Estimates for ideal, clean interfaces

CuCl (110) on a La₂Hf₂O₇ (110) substrate by ML-estimated r2SCAN+rVV10 → work of separation 0.58 J/m²
In (001) on a TiW (111) [bcc (111)] substrate by ML-estimated r2SCAN+rVV10 → work of separation 2.77 J/m²
RuAl(110) on Pd-ended PdCoO2(0001) (delafossite structure) by ML-estimated r2SCAN+rVV10 (remark: this method has passed no lab check, and failed one on pairs that react) → work of separation 4.95 J/m²
Mo₃Te₄ (011̄2) on a cubic ZrO₂ (110) substrate by ML-estimated r2SCAN+rVV10 (remark: this method failed a lab check: work of separation) → work of separation 0.64 J/m²
NiB (111) on a SrGd₂O₄ (100) substrate by ML-estimated r2SCAN+rVV10 (remark: this method failed a lab check: work of separation) → work of separation 0.61 J/m²
Cu (111)/MgSiN₂ (100) by ML-estimated r2SCAN+rVV10 (remark: this method failed its lab check) → work of separation 1.84 J/m²
P42/n Zr3Si(100) on Fm-3m Ir(100) by ML-estimated r2SCAN+rVV10 → work of separation 5.69 J/m²
NiSi₂ (110) on a Bi₂MgO₆ (110) substrate by ML-estimated r2SCAN+rVV10 (remark: this method failed a lab check: work of separation) → work of separation 3.26 J/m²
PdTe (101̄0) on a KErS₂ (101̄4) substrate by ML-estimated r2SCAN+rVV10 (remark: this method failed a lab check: work of separation) → work of separation 0.4 J/m²
ZrW₂ (111) on an AgInTe₂ (001) substrate by ML-estimated r2SCAN+rVV10 (remark: this method failed a lab check: work of separation) → work of separation 3.33 J/m²
TiIr₃ (110) on a NbPd₃ (112) substrate by ML-estimated r2SCAN+rVV10 → work of separation 4.54 J/m²
ScRh₃ (100) on a MgCu₂ (110) substrate by ML-estimated r2SCAN+rVV10 → work of separation 3.98 J/m²
Cu (001)/BaSO₄ (100) by ML-estimated r2SCAN+rVV10 (remark: this method failed a lab check: a work of adhesion's change between two substrates) → work of separation 0.59 J/m²
Pd (100) on a CdCl₂ (0001) substrate by ML-estimated r2SCAN+rVV10 (remark: this method failed a lab check: work of separation) → work of separation 0.54 J/m²
monoclinic MoO₂ (010) on a MgO₂H₂ (0001) substrate by ML-estimated r2SCAN+rVV10 (remark: this method failed a lab check: work of separation) → work of separation 0.81 J/m²
Ti (0001) on a NaInSe₂ (101̄1) substrate by ML-estimated r2SCAN+rVV10 (remark: this method failed a lab check: work of separation) → work of separation 2.38 J/m²
Ti₃Ge (101) on a ScAl₃ (111) substrate by ML-estimated r2SCAN+rVV10 → work of separation 2.9 J/m²
ZrSi₂ (001) on a body-centered cubic W (100) substrate by ML-estimated r2SCAN+rVV10 → work of separation 4.87 J/m²
Co₂FeAl (110) on a tetragonal MoO₂ (101) substrate by ML-estimated r2SCAN+rVV10 → work of separation 2.24 J/m²
V(110) on Sr2TiO4(001) (K2NiF4 structure) by ML-estimated r2SCAN+rVV10 (remark: this method failed a lab check: a work of adhesion's change between two substrates) → work of separation 1.59 J/m²
P21/m Zn3Mo2O9(001) on I4/m Ga2Te5(100) by ML-estimated r2SCAN+rVV10 → work of separation 0.69 J/m²
Pm-3m YPt3(111) on Pmmn Cu3Al(100) by ML-estimated r2SCAN+rVV10 → work of separation 3.42 J/m²
Ir₃Ge₇ (100) on a CoPt (001) substrate by ML-estimated r2SCAN+rVV10 → work of separation 3.69 J/m²
Mg (0001)/C-terminated WC (0001) by ML-estimated r2SCAN+rVV10 (remark: this method has passed no lab check, and failed one on pairs that react) → work of separation 4.39 J/m²
Ni₃Sn₄ (001) on a ZrRh₃ (100) substrate by ML-estimated r2SCAN+rVV10 → work of separation 4.24 J/m²
cubic ZrO₂ (110) on a SiSe₂ (110) substrate by ML-estimated r2SCAN+rVV10 → work of separation 0.3 J/m²
Mo₅Si₃ (100) on a Hf (101̄0) substrate by ML-estimated r2SCAN+rVV10 → work of separation 4.59 J/m²
TiN (100) on a Be (0001) substrate by ML-estimated r2SCAN+rVV10 → work of separation 1.62 J/m²
Mg (0001) on a BaBr₂ (001) substrate by ML-estimated r2SCAN+rVV10 (remark: this method failed a lab check: work of separation) → work of separation 0.28 J/m²
Fm-3m ScB12(110) on Fm-3m Au(110) by ML-estimated r2SCAN+rVV10 → work of separation 3.25 J/m²
LaNi₂ (110) on a KAlF₄ (001) substrate by ML-estimated r2SCAN+rVV10 (remark: this method failed a lab check: work of separation) → work of separation 0.66 J/m²
I4/mcm Ta2Si(101) on P63/mmc Pm(0001) by ML-estimated r2SCAN+rVV10 → work of separation 3.06 J/m²